Surrogate-model predictions for real and hypothetical materials (not first-principles results):

Compound & Method & Remark & Electron barrier height [eV] \\
\hline
hexagonal Zn (0001)/cubic AlP (110) interface & ML-r²SCAN+rVV10 with HSE06 band edges & this method failed a lab check & 0.76 \\
Fe2P-type Pd2Si (0001)/cubic In2O3 (100) interface & ML-r²SCAN+rVV10 with HSE06 band edges & this method failed a lab check & -0.16 \\
hexagonal NbSe2 (0001)/PbFCl-type LaSF (001) interface & ML-r²SCAN+rVV10 with HSE06 band edges & this method failed a lab check & 0.95 \\
orthorhombic Nb3B4 (001)/cubic In2O3 (110) interface & ML-r²SCAN+rVV10 with HSE06 band edges & this method failed a lab check & -0.43 \\